Surrogate-model predictions

Calculations on the cubic Na(111)/orthorhombic GdAlO3(110) interface with ML-estimated r2SCAN+rVV10 (remark: this method failed a lab check: work of separation) yield an ideal work of separation of 0.9 J m-2.
Calculations on the cubic Mo3Ge(100)/cubic Nb3Ge(100) interface with ML-estimated r2SCAN+rVV10 yield an ideal work of separation of 4.8 J m-2.
Calculations on I4/mmm TiAl3(001) on I4/mcm Mo2B(211) with ML-estimated r2SCAN+rVV10 yield an ideal work of separation of 4.2 J m-2.
Calculations on Fd-3m YPt2(110) on P63/mmc Ru(0001) with ML-estimated r2SCAN+rVV10 yield an ideal work of separation of 3.6 J m-2.